orthorhombic Ca1 O11 V4 in Cmcm, No. 63 | ML-HSE06 | estimated band gap 3.8 eV